Calculated results with some random noise added

Within approximate HSE06, the nearest-neighbour pair of the C-on-O substitution and Al occupying one Si site in α-quartz SiO2 (P3221) (remark: Al_Si–C_O(-3) has rearranged away from the named sites; Al_Si–C_O(-3) may not be converged) is found to have a complex binding energy with E_F at the conduction band's bottom of -1.26 eV.
One Zr atom in place of a host Ga atom directly beside the In_Ga substitutional defect in β-Ga2O3 (C2/m) was studied in approximate HSE06, where its binding energy in the neutral charge state equals -0.3 eV.
Within approximate HSE06, Al on Si's site next to interstitial O in beta-Si3N4 (remark: the host may rearrange around Al_Si–O_i(-3); the host may rearrange around O_i(-2)) is found to have a complex binding energy, Al_Si(-1) + O_i(-2) → Al_Si–O_i(-3) of -0.82 eV.
A single F atom replacing O paired with H at an interstitial site at nearest-neighbour distance in monoclinic ZrO2 was studied in approximate HSE06, where its binding energy (Fermi level at mid-gap) equals -0.29 eV.
Mg substituting for In next to Si substituting for In in bixbyite In2O3 (Ia-3) was studied in approximate HSE06, where its binding energy (positive if they attract) (Mg_In(-1) + Si_In(+1) → Mg_In–Si_In(0)) equals 0.14 eV.
Within approximate HSE06, the 1NN complex of one Zn atom in place of a host Ga atom with the Ga interstitial in hexagonal GaN (remark: Zn_Ga–Ga_i(+2) has rearranged away from the named sites) is found to have a pair binding energy (Zn_Ga(-1) + Ga_i(+3) → Zn_Ga–Ga_i(+2)) of 3.39 eV.
The V_O-V_O pair in monoclinic HfO2 was studied in approximate HSE06, where its binding energy (positive if they attract) (v_O(+2) + v_O(+2) → v_O–v_O(+4)) equals -1.16 eV.
The Cl_O-N_O complex in cuprite Cu2O was studied in approximate HSE06 (remark: Cl_O–N_O(-1) has rearranged away from the named sites; Cl_O–N_O can rearrange into a lower defect), where its reaction energy gain for Cl_O(0) + N_O(-1) → Cl_O–N_O(-1) equals 0.58 eV.
An extra H atom between lattice sites adjacent to Ge at a site normally held by Al in α-Al2O3 was studied in approximate HSE06, where its binding energy (positive if they attract) (Ge_Al(-1) + H_i(-1) → Ge_Al–H_i(-2)) equals 0.83 eV.
Within approximate HSE06, F at an O site beside C on the O site in HfZrO4 (Pc) (an ordered alloy) is found to have a binding energy (positive if they attract) (C_O(+2) + F_O(+1) → C_O–F_O(+3)) of -0.62 eV.
Within approximate HSE06, a W atom occupying an In site next to an extra, interstitial O atom in InGaZnO4 (P2/m) (an ordered alloy) (remark: W_In(+3) may not be converged) is found to have a charge-conserving binding energy for W_In(+3) + O_i(0) → W_In–O_i(+3) of 0.48 eV.
Substitutional Sc on the Si site with the F_i defect as its nearest neighbour in 4H-SiC (P63mc) was studied in approximate HSE06, where its binding energy evaluated at the valence band's top equals 1.35 eV.
Within approximate HSE06, a vacancy of O next to interstitial H in HfSiO4 (I41/amd) is found to have a pair binding energy at total charge -2 of 0.72 eV.
A complex of a F interstitial and interstitial H in zinc-blende SiGe (F-43m) (an ordered alloy) was studied in approximate HSE06 (remark: F_i can rearrange into a lower defect), where its energy lowering upon pairing, F_i(-1) + H_i(+1) → F_i–H_i(0) equals 1.08 eV.
Within approximate HSE06, the 1NN complex of the Si interstitial with the Al-on-Si substitution in silicon (remark: Al_Si–Si_i(+2) has rearranged away from the named sites) is found to have a binding energy for Al_Si(-1) + Si_i(+2) + h⁺ → Al_Si–Si_i(+2) of 2.6 eV.
Within approximate HSE06, Ti on Al's site next to Zr on Al's site in w-AlN is found to have a pair binding energy at total charge 0 of 1.02 eV.
As occupying one Ga site adjacent to substitutional Sn on the Ga site in zinc-blende GaAs was studied in approximate HSE06, where its association energy for As_Ga(0) + Sn_Ga(+1) + e⁻ → As_Ga–Sn_Ga(0) equals 0.33 eV.
Within approximate HSE06, fluorine replacing an oxygen atom beside silver in place of one zinc atom in wurtzite ZnO is found to have a complex binding energy with E_F at mid-gap of 0.85 eV.
Within approximate HSE06, a nearest-neighbor pair of a missing oxygen atom and nitrogen at an oxygen site in rutile SnO2 is found to have a binding energy (positive if they attract) (N_O(0) + v_O(+1) → N_O–v_O(+1)) of 1.14 eV.
Y substituting for Ca adjacent to Y substituting for Ca in fluorite CaF2 was studied in approximate HSE06, where its binding energy with the Fermi level at the host's own trapped hole's level equals -0.4 eV.